* barium lanthanum indate [P2_1/c]: ML-r2SCAN meta-GGA electronic permittivity by r2SCAN 4.18
* Td-MoTe2/ML Bi2Se3 junction: ML-r2SCAN+rVV10 unrelaxed work of separation 0.26 J/m²
* SrHfO3(010) covered by ScF3(110): ML-r2SCAN+rVV10 with HSE06 band edges valence offset (film less substrate) -2.96 eV
* Fe3Cr3As2O16 [Cm]: ML-HSE06 hybrid DFT estimated band gap 1.96 eV
* crystalline Sc3Al on amorphous ZrO2 with 7 O/nm² between them: ML-r2SCAN meta-GGA (remark: a learned potential made the glass) unrelaxed work of separation 3.93 J/m²
* TaAs(001) with an YB12(100) overlayer, coincidence cell 2: ML-r2SCAN+rVV10 (remark: this method failed a lab check) work of separation 4.80 J/m²
* melt-quenched amorphous 98SiO2-2Al2O3 (mol%): ML-r2SCAN with HSE06's shift (remark: a learned potential made the glass; this method failed a lab check) estimated Tauc gap 7.84 eV
* CaMgGe8Te8Se2 [P-1]: ML-r2SCANh static dielectric constant 60.2
* Ba2SbH [P4/nmm]: ML-r2SCAN meta-GGA electron effective mass 0.37 electron masses
* cesium metagermanate [P2_12_12_1]: ML-DFT (PBEsol) formation energy -1.76 eV per atom
* Ca2Zn6Si3 [P-62m]: ML-r2SCAN meta-GGA shear modulus 48.2 GPa
* In0.9375Al0.0625As0.9375Sb0.0625/MgTe (substrate: ZnTe(001)): ML-HSE06+SOC (remark: this method failed a lab check) hole barrier from the first layer into the second 0.71 eV
* Cu(100)/Ga2AsP(100) [zincblende (110)] interface: ML-r2SCAN+rVV10 with HSE06 band edges (remark: this method failed a lab check) electron barrier 1.04 eV
* BaAg8In4 [I4/mmm], (101) surface plane: ML-r2SCAN meta-GGA work function 3.76 eV
* Fe6Sc [R-3m], Vac(Fe)⁰ center, iron-rich environment: ML-r2SCAN meta-GGA formation energy 1.74 eV
* NaAg3O4 [P2/m], (001) surface plane: ML-r2SCAN meta-GGA surface energy 0.52 J/m²
* B-terminated TiB2(0001) (aluminium diboride type)–Co(0001) interface: ML-r2SCAN+rVV10 (remark: this method failed a lab check) work of separation 5.01 J/m²
* La2ZnSnO6 [R-3]: ML-HSE06 hybrid DFT estimated band gap 4.90 eV
* K3Sc(BO3)2 [P2_1/c]: ML-r2SCAN meta-GGA (remark: without LO-TO splitting) highest zone-center phonon 1340 cm⁻¹
* Sc4Rh2PdSi [R-3m]: ML-r2SCAN meta-GGA plasma frequency 4.17 eV
* CePd2Ir2 [P4/nmm], (111) surface plane: ML-r2SCAN meta-GGA surface energy 1.71 J/m²
* SrZr0.75Ti0.25O3/PbHfO3 (substrate: La0.5Bi0.5InO3(001)): an ML model of a dielectric-dependent hybrid+SOC (remark: this method failed a lab check) hole barrier from the first layer into the second -0.98 eV
* SiBCP [R3m]: ML-r2SCAN meta-GGA formation energy -0.26 eV per atom
* La3AuCu2 [P3m1]: ML-r2SCAN meta-GGA formation energy -0.34 eV per atom
* Al12Cu3SO24 [P3m1]: ML-r2SCANh electronic permittivity 3.48
* amorphous Hf75Bi13Co12 oxide: ML-r2SCAN with HSE06's shift (remark: a learned potential made the glass; this method failed a lab check) estimated Tauc gap 4.30 eV
* LiMo3S4 [P-1], (100) surface plane: ML-RPBE adsorption energy of N by RPBE 1.02 eV
* β-Ga2O3/β-Al0.25In0.5Ga1.25O3 on β-Ga2O3(−201): an ML model of a dielectric-dependent hybrid+SOC (remark: this method failed a lab check) hole barrier from the first layer into the second -0.38 eV
* La0.5Bi0.5Sc0.5Y0.5O3/Y0.5Bi0.5ScO3 (substrate: PbSnO3(001)): an ML model of a dielectric-dependent hybrid+SOC (remark: this method failed a lab check) hole barrier from the first layer into the second -0.06 eV
* interface between Ti0.7Al0.3O1.85 and GaN: ML-r2SCAN with hybrid band edges (remark: a learned potential made the glass; this method failed a lab check) electron barrier 0.94 eV
* indium [I4_1/amd], isolated Ti solute atom: ML-r2SCAN meta-GGA heat of solution from its element 0.37 eV
* Sr3SnH4O [P4/mmm], (001) surface: ML-r2SCAN+rVV10 surface energy 0.57 J/m²